Machine-learning estimates, not calculations

With ML-estimated r²SCAN+rVV10, we obtain for Fm-3m LaSb(100) on Pnma LaBO3(101) (remark: this method failed a lab check: work of separation) an interfacial work of separation of 0.6 J/m².
With ML-estimated r²SCAN+rVV10, we obtain for Mo-terminated Mo$_{3}$Si (001) with a Ni (111) overlayer (remark: this method has passed no lab check, and failed one on pairs that react) an interfacial work of separation of 3.9 J/m².
With ML-estimated r²SCAN+rVV10, we obtain for P63/mcm Hf5Si3(0001) on Cmcm La3TaO7(110) (remark: this method failed a lab check: work of separation) an interfacial work of separation of 2.3 J/m².
Calculations on LaPt$_{2}$ (111)/CuS (0001) with ML-estimated r²SCAN+rVV10 yield an interfacial work of separation of 2.5 J/m².
With ML-estimated r²SCAN+rVV10, we obtain for P-3m1 SnSe2(0001) on F-43m CdTe(110) an interfacial work of separation of 0.2 J/m².
With ML-estimated r²SCAN+rVV10, we obtain for P213 FeSi(110) on Fm-3m PbTe(100) an interfacial work of separation of 1.2 J/m².
Calculations on PdHg (101)/NiSi$_{2}$ (111) with ML-estimated r²SCAN+rVV10 yield an interfacial work of separation of 2.2 J/m².
Calculations on NdMg$_{2}$ (111)/OsP$_{2}$ (001) with ML-estimated r²SCAN+rVV10 (remark: this method failed a lab check: work of separation) yield an interfacial work of separation of 3.4 J/m².
With ML-estimated r²SCAN+rVV10, we obtain for YB$_{4}$ (001)/Bi$_{2}$Ru$_{2}$O$_{7}$ (100) an interfacial work of separation of 4.3 J/m².
Calculations on RbCaF$_{3}$ (110)/PtO$_{2}$ (010) with ML-estimated r²SCAN+rVV10 yield an interfacial work of separation of 1.3 J/m².
With ML-estimated r²SCAN+rVV10, we obtain for CaMg$_{2}$As$_{2}$ (0001)/SiGe (110) an interfacial work of separation of 1 J/m².
With ML-estimated r²SCAN+rVV10, we obtain for YAlO$_{3}$ (001) with a Pt (001) overlayer (remark: this method failed a lab check: a work of adhesion's change between two substrates) an interfacial work of separation of 1.6 J/m².
Calculations on Au (111)/SrS$_{2}$ (100) with ML-estimated r²SCAN+rVV10 (remark: this method failed a lab check: work of separation) yield an interfacial work of separation of 1.1 J/m².
Calculations on Im-3m V(100) on Fm-3m Rb2O(111) with ML-estimated r²SCAN+rVV10 (remark: this method failed a lab check: work of separation) yield an interfacial work of separation of 0.4 J/m².
Calculations on CuZn(110) on KBr(001) (rock salt structure) with ML-estimated r²SCAN+rVV10 (remark: this method failed a lab check: a work of adhesion's change between two substrates) yield an interfacial work of separation of 0.4 J/m².
With ML-estimated r²SCAN+rVV10, we obtain for Fd-3m ZrMo2(111) on Fm-3m BaSe(100) (remark: this method failed a lab check: work of separation) an interfacial work of separation of 1.6 J/m².
With ML-estimated r²SCAN+rVV10, we obtain for Mo$_{3}$Ge (111)/PdGe (011) an interfacial work of separation of 3.6 J/m².
With ML-estimated r²SCAN+rVV10, we obtain for P42/m PdS(101) on P-3m1 MgCl2(0001) an interfacial work of separation of 0.2 J/m².
With ML-estimated r²SCAN+rVV10, we obtain for N-terminated tungsten carbide-type TaN (0001) with a K (110) overlayer (remark: this method has passed no lab check, and failed one on pairs that react) an interfacial work of separation of 2 J/m².
With ML-estimated r²SCAN+rVV10, we obtain for ThCu$_{2}$P$_{2}$ (0001)/OsSi (100) an interfacial work of separation of 2.5 J/m².
With ML-estimated r²SCAN+rVV10, we obtain for HoTe (100)/orthorhombic SrZrO$_{3}$ (101) (remark: this method failed a lab check: work of separation) an interfacial work of separation of 1.4 J/m².
Calculations on Ti$_{5}$Si$_{4}$ (100)/Ti$_{4}$O$_{5}$ (100) with ML-estimated r²SCAN+rVV10 yield an interfacial work of separation of 3.3 J/m².
Calculations on TaN-terminated ε-TaN-type TaN (11$\bar{2}$1) with a Pt (001) overlayer with ML-estimated r²SCAN+rVV10 (remark: this method has passed no lab check, and failed one on pairs that react) yield an interfacial work of separation of 4 J/m².
With ML-estimated r²SCAN+rVV10, we obtain for TaB$_{2}$ (10$\bar{1}$1)/RhTe (10$\bar{1}$1) an interfacial work of separation of 2.5 J/m².
With ML-estimated r²SCAN+rVV10, we obtain for Pm-3m Pd3Sn(111) on R-3m Y2C(0001) an interfacial work of separation of 3.2 J/m².
With ML-estimated r²SCAN+rVV10, we obtain for Ge (110)/GdScO$_{3}$ (100) an interfacial work of separation of 1.3 J/m².
Calculations on TiIr$_{3}$ (100)/LaGaO$_{3}$ (100) with ML-estimated r²SCAN+rVV10 (remark: this method failed a lab check: work of separation) yield an interfacial work of separation of 2.4 J/m².
Calculations on Zr-terminated Zr$_{2}$SnC (0001) with a Cd (0001) overlayer with ML-estimated r²SCAN+rVV10 (remark: this method has passed no lab check, and failed one on pairs that react) yield an interfacial work of separation of 2.7 J/m².
With ML-estimated r²SCAN+rVV10, we obtain for VB (010)/FeF$_{2}$ (101) (remark: this method failed a lab check: work of separation) an interfacial work of separation of 2.6 J/m².
With ML-estimated r²SCAN+rVV10, we obtain for PrMg$_{2}$ (111)/ZrTe$_{2}$ (0001) an interfacial work of separation of 1.5 J/m².
Calculations on Pm-3m NiAl(111) on F-43m CuBr(111)A with ML-estimated r²SCAN+rVV10 (remark: this method failed a lab check: work of separation) yield an interfacial work of separation of 2 J/m².
Calculations on YB$_{2}$ (10$\bar{1}$0)/hexagonal GaN (0001)A with ML-estimated r²SCAN+rVV10 (remark: this method failed a lab check: work of separation) yield an interfacial work of separation of 4.1 J/m².